Machine-learning estimates, not calculations

Within ML-predicted HSE06, Mg on Al's site next to interstitial Co in α-Al2O3 (R-3c) is found to have an E_b ((Mg_Al-Co_i)[-2] from Mg_Al[-1] + Co_i[-1], > 0 is attractive) of -0.1 eV.
Within surrogate HSE06, F on O's site next to Lu on Hf's site in HfO2 (Pca21) is found to have an E_b (neutral pair from neutral constituents, > 0 is attractive) of 5.49 eV.
A Na atom occupying an In lattice site paired with a Ca atom occupying an In lattice site (Na_In–Ca_In) in cubic indium oxide was studied in surrogate HSE06, where its E_b ((Ca_In-Na_In)[0] from Ca_In[0] + Na_In[0], > 0 is attractive) equals 1.28 eV.
Cl on N's site next to Ge on Al's site in wurtzite AlN (P63mc) was studied in ML-predicted HSE06, where its E_b ((Cl_N-Ge_Al)[+1] from Cl_N[+2] + Ge_Al[-1], > 0 is attractive) equals 2.28 eV.
Within ML-predicted HSE06, a Ti atom occupying a Ga lattice site paired with a Se atom occupying an As lattice site (Ti_Ga–Se_As) in CuAu-type In0.5Ga0.5As (alloy with ordered site occupancy) is found to have an E_b ((Se_As-Ti_Ga)[0] from Se_As[+1] + Ti_Ga[+1] + 2 e⁻, > 0 is attractive) of -0.25 eV.
A W atom occupying a Ga lattice site paired with a B atom occupying a Ga lattice site (W_Ga–B_Ga) in wurtzite gallium nitride was studied in ML-estimated HSE06, where its E_b ((B_Ga-W_Ga)[+2] from B_Ga[0] + W_Ga[+2], > 0 is attractive) equals 0.28 eV.
Within ML-predicted HSE06, H in an interstitial position paired with a Mg atom occupying a Si lattice site (H_i–Mg_Si) in disilicon dinitride oxide (Si2N2O) (Cmc21) is found to have an E_b ((Mg_Si-H_i)[-1] from Mg_Si[-2] + H_i[+1], > 0 is attractive) of 2.61 eV.
Bi on Ge's site next to interstitial O in diamond-cubic Ge (Fd-3m) was studied in ML-estimated HSE06, where its E_b (Fermi energy at the valence band edge, > 0 is attractive) equals 0.01 eV.
A Zn antisite on the Ga site paired with a Ge atom occupying a Ga lattice site (Zn_Ga–Ge_Ga) in IGZO (InGaZnO4) (P2/m) (alloy with ordered site occupancy) was studied in ML-predicted HSE06, where its E_b (neutral pair from neutral constituents, > 0 is attractive) equals 2.86 eV.
Within ML-estimated HSE06, B on C's site next to interstitial Fe in 4H-SiC (P63mc) is found to have an E_b ((B_C-Fe_i)[+1] from B_C[0] + Fe_i[+1], > 0 is attractive) of 1.71 eV.
Mn in an interstitial position paired with Cu in an interstitial position (Mn_i–Cu_i) in diamond cubic silicon was studied in estimated HSE06, where its E_b ((Cu_i-Mn_i)[+2] from Cu_i[+1] + Mn_i[+1], > 0 is attractive) equals 0.1 eV.
Within ML-predicted HSE06, Al on Ga's site next to As on Ga's site in zinc-blende GaAs (F-43m) is found to have an E_b (Fermi energy at mid-gap, > 0 is attractive) of 0.03 eV.
Cl in an interstitial position paired with an Y atom occupying a Mg lattice site (Cl_i–Y_Mg) in magnesium oxide (MgO) (Fm-3m) was studied in ML-HSE06, where its E_b ((Y_Mg-Cl_i)[0] from Y_Mg[+1] + Cl_i[-1], > 0 is attractive) equals 0.86 eV.
Within ML-HSE06, a Sn atom occupying a Ge lattice site paired with a Sc atom occupying a Ge lattice site (Sn_Ge–Sc_Ge) in alpha-quartz germanium dioxide is found to have an E_b ((Sc_Ge-Sn_Ge)[-1] from Sc_Ge[-1] + Sn_Ge[0], > 0 is attractive) of -0.04 eV.
Within ML-predicted HSE06, Mg on Zn's site next to Y on Zn's site in wurtzite ZnO (P63mc) is found to have an E_b (neutral pair from neutral constituents, > 0 is attractive) of 0.01 eV.
Within ML-HSE06, F in an interstitial position paired with a Mn atom occupying a Zr lattice site (F_i–Mn_Zr) in baddeleyite (zirconia) is found to have an E_b (neutral pair from neutral constituents, > 0 is attractive) of 0.61 eV.
Within ML-predicted HSE06, a Ga vacancy paired with an Ag atom occupying a Ga lattice site (V_Ga–Ag_Ga) in β-gallium oxide is found to have an E_b ((Ag_Ga-V_Ga)[-1] from Ag_Ga[0] + V_Ga[-1], > 0 is attractive) of 1.26 eV.
Within estimated HSE06, a S atom occupying an O lattice site paired with a N atom occupying an O lattice site (S_O–N_O) in ordered Hf0.5Zr0.5O2 (Pc) (alloy with ordered site occupancy) is found to have an E_b ((N_O-S_O)[-1] from N_O[-1] + S_O[0], > 0 is attractive) of 0.11 eV.
Within estimated HSE06, F in an interstitial position paired with a C atom occupying an In lattice site (F_i–C_In) in zinc blende indium phosphide is found to have an E_b (neutral pair from neutral constituents, > 0 is attractive) of 1.9 eV.
Within surrogate HSE06, a Sn atom occupying a La lattice site paired with a Se atom occupying an O lattice site (Sn_La–Se_O) in rhombohedral perovskite lanthanum aluminate is found to have an E_b (neutral pair from neutral constituents, > 0 is attractive) of 0.66 eV.
Within estimated HSE06, a Si vacancy paired with a K atom occupying a Si lattice site (V_Si–K_Si) in zinc blende Si0.5Ge0.5 (alloy with ordered site occupancy) is found to have an E_b ((K_Si-V_Si)[+1] from K_Si[+1] + V_Si[0], > 0 is attractive) of 1.91 eV.
Re on Be's site next to Zr on Be's site in wurtzite BeO (P63mc) was studied in surrogate HSE06, where its E_b ((Re_Be-Zr_Be)[+1] from Re_Be[0] + Zr_Be[+1], > 0 is attractive) equals 1.72 eV.
Within ML-predicted HSE06, a S atom occupying an O lattice site paired with a Re atom occupying a Ti lattice site (S_O–Re_Ti) in rutile titanium dioxide (P42/mnm) is found to have an E_b ((Re_Ti-S_O)[+2] from Re_Ti[+2] + S_O[0], > 0 is attractive) of 0.09 eV.
Within ML-estimated HSE06, I on Te's site next to interstitial H in ZnTe (F-43m) is found to have an E_b (Fermi energy at the conduction band edge, > 0 is attractive) of 0.71 eV.